Approximate values from a learned model for possibly hypothetical materials (not calculations):

compound & space group & case & method & remark & result \\
\hline
Ba3Cd15In2Cu4 & Immm & - & ML-r2SCAN meta-GGA & - & estimated band gap 0.00 eV \\
InP0.4375Sb0.5625/Al0.5Ga0.5Sb on GaSb(110) & - & - & ML-HSE06+SOC & this method failed a lab check & band offset VBM(InP0.4375Sb0.5625) − VBM(Al0.5Ga0.5Sb) 0.00 eV \\
Li2Si2O5 & C2 & temperature: 300 & ML-r2SCAN meta-GGA & - & directionally averaged lattice thermal conductivity κ_l at room temperature for a monoisotopic composition (Peierls–Boltzmann equation, r2SCAN) 9.2 W m-1 K-1 \\
monoclinic Ga7BSe20 (001) surface & Cm & - & an ML model of the study of adsorption in HSE06+D4 (starting from r²SCAN+rVV10's structures) & - & S* adsorption energy ΔE_ads (hybrid DFT, HSE06+D4) 0.76 eV \\